Estimates for ideal, clean interfaces

formula	theory	work of separation [J/m²]
hexagonal Pd2Si(0001) with an orthorhombic TaIrTe4(001) overlayer	ML-estimated r2SCAN+rVV10	1.21